Machine-learning estimates for materials that may not exist (not simulated directly):

When monoclinic Mn2BaTe2 (P2_1/c) is calculated with ML-r2SCAN and r2SCAN+rVV10, the ε_inf is 8.2.
When rhombohedral Ag3LaSe3 (R-3) is calculated with ML-r2SCAN and r2SCAN+rVV10, the ε_inf is 8.1.
When ErCuMo2O8 (P2/c) is calculated with ML-r2SCAN, the r2SCAN electronic dielectric constant is 7.58.
When monoclinic CdLuYBaO6 (Pm) is calculated with ML-r2SCAN, the ε_inf is 4.44.
When tetragonal MgAg2Ba2F12 (P4_32_12) is calculated with ML-r2SCAN+U and HSE06, the ε_inf is 2.67.
When Cs4MgSn2HgSe8 (I-42m) is calculated with ML-r2SCAN, the r2SCAN electronic dielectric constant is 4.93.
When ReO3F (P21/c) is calculated with ML-HSE06, the ε_inf is 3.10.
When tetragonal Bi2In8Sr4SbAs7 (I-4) is calculated with ML-r2SCAN, the r2SCAN electronic dielectric constant is 14.8.
When trigonal MgLi2SiTe4 (P3m1) is calculated with ML-r2SCAN, the r2SCAN electronic dielectric constant is 6.30.
When Sc2ZrO5 (Cmcm) is calculated with ML-r2SCAN0, the ε_inf is 3.46.
We ran ML-r2SCAN on tetragonal Al4GaAuSe8 (P-42m) and found that its ε_inf is 6.48.
When monoclinic CaMg2TeO6 (P2_1/c) is calculated with ML-r2SCAN, the r2SCAN electronic dielectric constant is 3.30.
We ran ML-HSE06, on the structure from r2SCAN+rVV10 on cubic barium fluoride (BaF2) (Fm-3m) and found that its high-frequency dielectric constant (HSE06) is 2.21.
We ran ML-r2SCAN on triclinic SnGa8Cd7As8S8 (P1) and found that its r2SCAN electronic dielectric constant is 9.1.
When triclinic Al4CaMgCuAg3Se2S8 (P1) is calculated with ML-r2SCAN, the r2SCAN electronic dielectric constant is 5.22.
We ran ML-r2SCAN and r2SCAN+rVV10 on tetragonal SrTe3 (P-42_1m) and found that its ε_inf is 11.7.
When orthorhombic Hg4As7PO24 (Cmme) is calculated with ML-r2SCAN, the r2SCAN electronic dielectric constant is 3.93.
When triclinic ScMg3CBrN4 (P-1) is calculated with ML-r2SCAN, the ε_inf is 4.32.
When orthorhombic Cu4TaCaNaS6 (P2_12_12_1) is calculated with ML-HSE06, the ε_inf is 5.30.
When monoclinic Be7Zn7Se10S4 (P2) is calculated with ML-r2SCAN, the ε_inf is 5.73.
We ran ML-r2SCAN on tetragonal Cd6Te5Se (P-42_1m) and found that its r2SCAN electronic dielectric constant is 7.31.
We ran ML-HSE06, on the structure from r2SCAN+rVV10 on triclinic NeBa2Te4Au4 (P-1) and found that its high-frequency dielectric constant (HSE06) is 9.8.
When tetragonal CuRb2KF5 (P4/mbm) is calculated with ML-HSE06, the ε_inf is 2.08.
We ran ML-r2SCAN on Ca2CeO4 (Pc) and found that its r2SCAN electronic dielectric constant is 4.23.